Machine-learning estimates, not calculations

2H-WS2 [P63/mmc], Nb on W's site next to Ti on W's site
functional: surrogate hybrid DFT (HSE06)
E_bind (neutral defects, energy cost of separating the pair): -0.07 eV

4H-carborundum, B-on-C substitution complexed with a F-on-C substitution
functional: ML-predicted hybrid DFT (HSE06)
E_bind (neutral defects, energy cost of separating the pair): 3.26 eV

hafnium zirconate [Pc], Mg-on-Zr substitution complexed with an O monovacancy, chemically ordered alloy
functional: surrogate hybrid DFT (HSE06)
E_bind (Mg_Zr′′ + V_O•• → (Mg_Zr–V_O)×, energy cost of separating the pair): 1.44 eV

alpha-Al2O3 [R-3c], Fe on Al's site next to interstitial Na
functional: estimated hybrid DFT (HSE06)
E_bind (Fe_Al•• + Naᵢ• → (Fe_Al–Naᵢ)•••, energy cost of separating the pair): -0.76 eV

bixbyite indium sesquioxide [Ia3̄], Be at an interstitial site complexed with an O self-interstitial
functional: ML-estimated hybrid DFT (HSE06)
E_bind (Beᵢ•• + Oᵢ× → (Beᵢ–Oᵢ)••, energy cost of separating the pair): 0.4 eV

wurtzite AlN [P63mc], K on Al's site next to a vacancy of Al
functional: surrogate hybrid DFT (HSE06)
E_bind (Fermi level in the middle of the gap, energy cost of separating the pair): 0.57 eV

α-quartz SiO2 [P3221], Sc on Si's site next to interstitial Cu
functional: surrogate hybrid DFT (HSE06)
E_bind (neutral defects, energy cost of separating the pair): 6.63 eV

elemental silicon, Al substitutional complexed with Be at an interstitial site
functional: surrogate hybrid DFT (HSE06)
E_bind (Fermi level at the conduction band minimum, energy cost of separating the pair): 0.19 eV

gallium(III) nitride, I-on-N substitution complexed with a Si-on-Ga substitution
functional: estimated hybrid DFT (HSE06)
E_bind (I_N× + Si_Ga• → (I_N–Si_Ga)•, energy cost of separating the pair): 0.29 eV

gallium(III) arsenide, Be-on-Ga substitution complexed with an In-on-Ga substitution
functional: ML-hybrid DFT (HSE06)
E_bind (Be_Ga′ + In_Ga× → (Be_Ga–In_Ga)′, energy cost of separating the pair): 0.02 eV

indium gallium zinc oxide [P2/m], Ba-on-In substitution complexed with a K-on-Zn substitution, chemically ordered alloy
functional: ML-predicted hybrid DFT (HSE06)
E_bind (Ba_In× + K_Zn′ → (Ba_In–K_Zn)′, energy cost of separating the pair): 0.34 eV

rutile TiO2 [P42/mnm], Se on O's site next to interstitial F
functional: estimated hybrid DFT (HSE06)
E_bind (Se_O•• + Fᵢ′ → (Se_O–Fᵢ)•, energy cost of separating the pair): 0.62 eV

h-BN [P63/mmc], C on B's site next to Ta on B's site
functional: ML-hybrid DFT (HSE06)
E_bind (C_B• + Ta_B•• → (C_B–Ta_B)•••, energy cost of separating the pair): -1.48 eV

germanium, Be substitutional complexed with a C substitutional
functional: ML-estimated hybrid DFT (HSE06)
E_bind (Be_Ge′′ + C_Ge× → (Be_Ge–C_Ge)′′, energy cost of separating the pair): 0.05 eV

polar orthorhombic hafnium dioxide [Pca2₁], C-on-O substitution complexed with a Nb-on-Hf substitution
functional: ML-predicted hybrid DFT (HSE06)
E_bind (neutral defects, energy cost of separating the pair): 2.04 eV

zirconium orthosilicate [I4₁/amd], Ge-on-Si substitution complexed with an In-on-Zr substitution
functional: estimated hybrid DFT (HSE06)
E_bind (neutral defects, energy cost of separating the pair): 0.16 eV

cubic yttrium(III) oxide, Ge-on-Y substitution complexed with an In-on-Y substitution
functional: surrogate hybrid DFT (HSE06)
E_bind (Ge_Y• + In_Y× → (Ge_Y–In_Y)•, energy cost of separating the pair): 0.28 eV

quartz-type germanium oxide, Cl-on-O substitution complexed with a Na-on-Ge substitution
functional: estimated hybrid DFT (HSE06)
E_bind (Cl_O• + Na_Ge′′ → (Cl_O–Na_Ge)′, energy cost of separating the pair): 2.81 eV

beta-trisilicon tetranitride, Mg-on-Si substitution complexed with a Sb-on-Si substitution
functional: ML-predicted hybrid DFT (HSE06)
E_bind (neutral defects, energy cost of separating the pair): 4.39 eV

beta-Ga2O3 [C2/m], C on Ga's site next to Ti on Ga's site
functional: estimated hybrid DFT (HSE06)
E_bind (C_Ga•• + Ti_Ga• → (C_Ga–Ti_Ga)•••, energy cost of separating the pair): -0.26 eV

gallium(III) phosphide, C-on-Ga substitution complexed with a C-on-P substitution
functional: ML-estimated hybrid DFT (HSE06)
E_bind (Fermi level at the valence band maximum, energy cost of separating the pair): 0.79 eV

diamond (carbon), Ag substitutional complexed with a Ge substitutional
functional: ML-hybrid DFT (HSE06)
E_bind (Ag_C× + Ge_C× → (Ag_C–Ge_C)×, energy cost of separating the pair): 1.26 eV

hafnon (hafnium orthosilicate), Al-on-Hf substitution complexed with a F-on-O substitution
functional: ML-predicted hybrid DFT (HSE06)
E_bind (Al_Hf× + F_O• → (Al_Hf–F_O)•, energy cost of separating the pair): 0.47 eV

monoclinic zirconium oxide, Ba-on-Zr substitution complexed with F at an interstitial site
functional: estimated hybrid DFT (HSE06)
E_bind (neutral defects, energy cost of separating the pair): 1.53 eV